# Values estimated by a neural network for possibly hypothetical materials (not first-principles results)

## amorphous P14Ge9S41Te36
ML-r2SCAN with HSE06's shift results
remark: a learned potential made the glass; this method failed a lab check
estimated Tauc gap: 1.00 eV

## non-crystalline Si-Al-O-N (cation ratio Si:Al = 75:25, N/(N+O) = 0.65)
ML-r2SCAN with HSE06's shift results
remark: a learned potential made the glass; this method failed a lab check
estimated Tauc gap: 4.95 eV